Within ML-r²SCAN+rVV10, cubic Ni3Ge (111) on top of cubic LiF (100) (remark: this method failed a lab check) is found to have a work of separation of 0.4 J/m2.